These calculated values have been blurred a little, so none is exact

monoclinic gallium sesquioxide, fluorine–hafnium complex (F_O–Hf_Ga) | approximate HSE | pairing energy for Fermi level at the host's own trapped hole's level (positive means attraction) -0.57 eV
zircon-type hafnium(IV) silicate, silicon–vacancy complex (Si_Hf–V_Hf) | approximate HSE | pairing energy for (Si_Hf–V_Hf)× formed from Si_Hf× + V_Hf× (positive means attraction) 2.19 eV
MgO (magnesium monoxide), nitrogen–titanium complex (N_O–Ti_Mg) | approximate HSE | pairing energy for (N_O–Ti_Mg)•• formed from N_O× + Ti_Mg•• (positive means attraction) 0.34 eV
InP (indium monophosphide), beryllium–zinc complex (Be_In–Zn_In) | approximate HSE (remark: the host may rearrange around Be_In–Zn_In(0)) | pairing energy for (Be_In–Zn_In)× formed from Be_In′ + Zn_In′ + 2 h⁺ (positive means attraction) 0.55 eV
monoclinic hafnium(IV) oxide [P2_1/c, monoclinic], carbon–strontium complex (C_O–Sr_Hf) | approximate HSE (remark: C_O–Sr_Hf(+4) may not be converged; the host may rearrange around C_O(+6); C_O(+6) may not be converged; the host may rearrange around Sr_Hf(+2)) | pairing energy for Fermi level at the host's own trapped hole's level (positive means attraction) 0.4 eV
GaAs (gallium monoarsenide), carbon–vacancy complex (C_As–V_Ga) | approximate HSE (remark: C_As–v_Ga can rearrange into a lower defect; v_Ga can rearrange into a lower defect) | pairing energy for (C_As–V_Ga)′′ formed from C_As′ + V_Ga′ (positive means attraction) -0.04 eV
wurtzite AlN [P63mc], Ca on Al's site next to Ca on Al's site | approximate HSE | pairing energy for EF at the CBM (positive means attraction) -0.81 eV
diamond cubic Si [Fd-3m], interstitial C next to interstitial C | approximate HSE | pairing energy for (C_i–C_i)′ formed from C_i′ + C_i× (positive means attraction) 2.73 eV
cubic yttrium sesquioxide [Ia-3, cubic], nitrogen–vacancy complex (N_O–V_Y) | approximate HSE (remark: the host may rearrange around v_Y(+2); a lower state of v_Y(+2) may be missing) | pairing energy for Fermi level at the host's own trapped hole's level (positive means attraction) 3.35 eV
2H-WSe2 [P63/mmc], Mo on W's site next to interstitial H | approximate HSE | pairing energy for (Mo_W–H_i)× formed from Mo_W× + H_i× (positive means attraction) 0.18 eV
ordered Hf0.5Zr0.5O2 [Pc, monoclinic], fluorine–nitrogen complex (F_O–N_O), alloy in an ordered configuration | approximate HSE | pairing energy for (F_O–N_O)′′ formed from F_O′ + N_O′ (positive means attraction) -0.02 eV
c-boron nitride, carbon–vacancy complex (C_B–V_N) | approximate HSE (remark: C_B–v_N can rearrange into a lower defect; v_N can rearrange into a lower defect) | pairing energy for (C_B–V_N)• formed from C_B• + V_N× (positive means attraction) 2.06 eV
monoclinic zirconium(IV) oxide, calcium–fluorine complex (Ca_Zr–F_i) | approximate HSE (remark: Ca_Zr–F_i(-1) can rearrange into a lower defect; the host may rearrange around Ca_Zr–F_i(-1); Ca_Zr–F_i can rearrange into a lower defect; the host may rearrange around Ca_Zr(0); F_i can rearrange into a lower defect) | pairing energy for (Ca_Zr–F_i)′ formed from Ca_Zr× + F_i′ (positive means attraction) 1.65 eV
ZnSe (zinc monoselenide), lithium–hydrogen complex (Li_Zn–H_i) | approximate HSE | pairing energy for neutral defects (positive means attraction) 2.51 eV
zinc-blende CdTe [F-43m], vacancy of Cd next to a vacancy of Cd | approximate HSE (remark: v_Cd–v_Cd(0) can rearrange into a lower defect; the host may rearrange around v_Cd–v_Cd(0); v_Cd–v_Cd can rearrange into a lower defect) | pairing energy for EF at the VBM (positive means attraction) 0.9 eV
α-aluminum(III) oxide, gallium–nitrogen complex (Ga_Al–N_O) | approximate HSE | pairing energy for (Ga_Al–N_O)′ formed from Ga_Al× + N_O′ (positive means attraction) 0.06 eV
4H-carborundum [P6_3mc, hexagonal], oxygen–sulfur complex (O_C–S_C) | approximate HSE (remark: O_C–S_C(+4) may not be converged) | pairing energy for EF at the VBM (positive means attraction) -1.58 eV
quartz (silicon(IV) oxide) [P3_221, trigonal], aluminum–tin complex (Al_Si–Sn_Si) | approximate HSE | pairing energy for neutral defects (positive means attraction) 0.57 eV
ZnO (zinc monoxide), tin–hydrogen complex (Sn_Zn–H_i) | approximate HSE | pairing energy for neutral defects (positive means attraction) 0.91 eV
InGaZnO4 (indium gallium zinc oxide) [P2/m, monoclinic], zinc–vacancy complex (Zn_Ga–V_O), alloy in an ordered configuration | approximate HSE | pairing energy for neutral defects (positive means attraction) 2.48 eV
cubic zinc monosulfide, sodium–vacancy complex (Na_Zn–V_Zn) | approximate HSE (remark: Na_Zn–v_Zn can rearrange into a lower defect) | pairing energy for (Na_Zn–V_Zn)′′′ formed from Na_Zn′ + V_Zn′′ (positive means attraction) -0.86 eV
cubic scandium sesquioxide, fluorine–nitrogen complex (F_O–N_O) | approximate HSE | pairing energy for (F_O–N_O)• formed from F_O• + N_O× (positive means attraction) 0.11 eV
GaN (gallium mononitride), indium–gallium complex (In_Ga–Ga_i) | approximate HSE | pairing energy for (In_Ga–Ga_i)• formed from In_Ga× + Ga_i• (positive means attraction) 0.06 eV
hexagonal La2O3 [P-3m1], Si on La's site next to Sr on La's site | approximate HSE | pairing energy for (Si_La–Sr_La)• formed from Si_La• + Sr_La× (positive means attraction) 0.3 eV
ZrSiO4 [I41/amd], vacancy of Zr next to interstitial H | approximate HSE (remark: the host may rearrange around v_Zr–H_i(+1); the host may rearrange around v_Zr(0)) | pairing energy for (V_Zr–H_i)• formed from V_Zr× + H_i• (positive means attraction) 1.55 eV
rutile tin(IV) oxide [P4_2/mnm, tetragonal], aluminum–aluminum complex (Al_Sn–Al_Sn) | approximate HSE | pairing energy for (Al_Sn–Al_Sn)′′ formed from Al_Sn′ + Al_Sn′ (positive means attraction) -0.39 eV
sinoite (disilicon dinitride oxide), nitrogen–nitrogen complex (N_O–N_O) | approximate HSE | pairing energy for (N_O–N_O)× formed from N_O× + N_O× (positive means attraction) 0.43 eV
bixbyite diindium trioxide, gallium–fluorine complex (Ga_In–F_i) | approximate HSE (remark: Ga_In–F_i can rearrange into a lower defect; F_i can rearrange into a lower defect) | pairing energy for neutral defects (positive means attraction) 0.22 eV
beta-trisilicon tetranitride, magnesium–oxygen complex (Mg_Si–O_i) | approximate HSE (remark: Mg_Si–O_i(+1) can rearrange into a lower defect; Mg_Si–O_i can rearrange into a lower defect) | pairing energy for (Mg_Si–O_i)• formed from Mg_Si× + O_i• (positive means attraction) 1.43 eV
α-SnO [P4/nmm], Ga on Sn's site next to Y on Sn's site | approximate HSE | pairing energy for EF at midgap (positive means attraction) 0.55 eV